Surrogate-model predictions

## cubic Ca(111)/orthorhombic Zr₃AlN(001) interface
ML-predicted r2SCAN+rVV10 results
interface separation energy: 1.68 J m⁻²

## cubic HfRu(100)/monoclinic La₂SiO₅(100) interface
ML-predicted r2SCAN+rVV10 results
remark: this method failed a lab check: work of separation
interface separation energy: 1.91 J m⁻²

## cubic Nb(110)/cubic Ti₃AlN(110) interface
ML-predicted r2SCAN+rVV10 results
interface separation energy: 4.2 J m⁻²

## cubic RuAl(100)/cubic SrF₂(111) interface
ML-predicted r2SCAN+rVV10 results
remark: this method failed a lab check: work of separation
interface separation energy: 0.81 J m⁻²

## cubic HfIr₃(100)/cubic Si(100) interface
ML-predicted r2SCAN+rVV10 results
remark: this method failed a lab check: work of separation
interface separation energy: 5.98 J m⁻²

## orthorhombic IrGe(011)/cubic La(100) interface
ML-predicted r2SCAN+rVV10 results
interface separation energy: 3.5 J m⁻²

## orthorhombic Ag₃Sn(001)/trigonal SnSe₂(0001) interface
ML-predicted r2SCAN+rVV10 results
remark: this method failed a lab check: work of separation
interface separation energy: 0.52 J m⁻²

## tetragonal AlGaAs₂(100) [zincblende (110)]/orthorhombic LaRhO₃(001) interface
ML-predicted r2SCAN+rVV10 results
interface separation energy: 2.54 J m⁻²